compound & symmetry & functional & reflectance in the transparent region below the gap \\
\hline
Y3AmO6 & Cmc21 & ML-r2SCAN+U and HSE06 & 0.11 \\
ThAgAsO & No. 129 & ML-HSE06 hybrid DFT & 0.30 \\
ordered Zn1.5Cd1.5AsPS8 & No. 118 & ML-r2SCAN meta-GGA & 0.16 \\
Mg2SSe & Cm & ML-r2SCAN and r2SCAN+rVV10 & 0.11 \\